Rough figures, taken from calculations and perturbed at random

| formula | symmetry | system | functional | remark | result |
|---|---|---|---|---|---|
| polar orthorhombic HfO2 | Pca21 | N_O-N_O pair | approximate HSE06 | - | binding energy associated with N_O(+1) + N_O(+1) → N_O–N_O(+2) 2.73 eV |
| SiGe, ordered as zinc blende (the real alloy is random) | - | C on Si's site next to P on Ge's site | approximate HSE06 | C_Si–P_Ge(+1) can rearrange into a lower defect; C_Si(0) can rearrange into a lower defect | binding energy when E_F lies at the valence band's top -0.51 eV |
| germanium | - | Al occupying one Ge site directly beside As occupying one Ge site | approximate HSE06 | - | binding energy of the pair in charge state 0 0.58 eV |
| diamond cubic Si | - | one Te atom in place of a host Si atom as a nearest neighbour of the Si monovacancy | approximate HSE06 | - | equilibrium binding energy at the valence band's top 1.35 eV |
| theta-Al2O3 | C2/m | complex of F substituting for O and a missing O atom | approximate HSE06 | - | binding energy (Fermi level at the conduction band's bottom) 0.38 eV |
| HfSiO4 | I41/amd | O monovacancy adjacent to substitutional F on the O site | approximate HSE06 | - | binding energy (positive if they attract) (Fermi level at mid-gap) 0.53 eV |
| HfZrO4 | Pc | aluminum substituting for zirconium paired with substitutional nitrogen on the oxygen sublattice, an ordered alloy | approximate HSE06 | - | Fermi-level-dependent binding energy at mid-gap -0.12 eV |
| monoclinic ZrO2 | - | complex of substitutional fluorine on the oxygen sublattice and nitrogen in place of one oxygen atom | approximate HSE06 | - | neutral binding energy 4.2 eV |
| zinc-blende GaP | - | N_P-N_P complex | approximate HSE06 | - | charge-conserving binding energy for N_P(0) + N_P(0) → N_P–N_P(0) 0.39 eV |
| C | Fd-3m | Be_C substitution paired with a C_i interstitial | approximate HSE06 | Be_C–C_i(0) has rearranged away from the named sites | binding energy, neutral complex from neutral partners 6.31 eV |
| wurtzite GaN | - | Al_Ga-Mn_Ga pair | approximate HSE06 | - | binding energy associated with Al_Ga(0) + Mn_Ga(+1) → Al_Ga–Mn_Ga(+1) 0.48 eV |
| cubic InP | F-43m | P-on-In substitution in the first coordination shell of Mg occupying one In site | approximate HSE06 | - | pair binding energy at total charge -1 0.51 eV |
| monoclinic Ga2O3 | - | Li at an interstitial site immediately neighbouring a single Be atom replacing Ga | approximate HSE06 | - | neutral complex dissociation energy 3.9 eV |
| hexagonal La2O3 | - | extra O atom between lattice sites immediately neighbouring one Al atom in place of a host La atom | approximate HSE06 | - | binding energy (positive if they attract) (Al_La(0) + O_i(-2) → Al_La–O_i(-2)) 0.47 eV |
| wurtzite ZnO | - | single In atom replacing Zn paired with Si occupying one Zn site at nearest-neighbour distance | approximate HSE06 | - | complex binding energy, In_Zn(+1) + Si_Zn(+2) → In_Zn–Si_Zn(+3) -1.38 eV |
| zinc-blende CdTe | - | Na_Cd-Na_Cd pair | approximate HSE06 | a lower state of Na_Cd–Na_Cd(0) may be missing | binding energy (Fermi level at the valence band's top) 0.59 eV |
| bulk 2H-MoS2 | - | complex of P substituting for S and an extra, interstitial H atom | approximate HSE06 | - | binding energy for P_S(-1) + H_i(+1) → P_S–H_i(0) 1.61 eV |
| 4H-SiC | - | O on C's site next to P on C's site | approximate HSE06 | - | binding energy (positive if they attract) (O_C(+2) + P_C(+1) → O_C–P_C(+3)) -0.84 eV |
| anatase TiO2 | I41/amd | nearest-neighbour configuration of the V_O defect and the Al_Ti substitutional defect | approximate HSE06 | - | binding energy (positive if they attract) (Fermi level at the conduction band's bottom) 0.6 eV |
| CuAu-I ordered InGaAs2 | P-4m2 | interstitial H atom as a nearest neighbour of the Sn-on-In substitution, an ordered alloy | approximate HSE06 | - | binding energy (positive if they attract) (Fermi level at the conduction band's bottom) 0.4 eV |
| α-quartz SiO2 | - | Ge on Si's site next to interstitial F | approximate HSE06 | Ge_Si–F_i(+1) can rearrange into a lower defect; Ge_Si–F_i can rearrange into a lower defect; F_i(+1) can rearrange into a lower defect; F_i can rearrange into a lower defect | Fermi-level-dependent binding energy at the valence band's top 0.19 eV |
| wurtzite AlN | P63mc | Hf on Al's site next to interstitial H | approximate HSE06 | - | binding energy associated with Hf_Al(0) + H_i(-1) → Hf_Al–H_i(-1) 0.1 eV |
| cubic Sc2O3 | - | complex of Si at a Sc site and the Sc vacancy | approximate HSE06 | - | pair binding energy at total charge -4 -0.26 eV |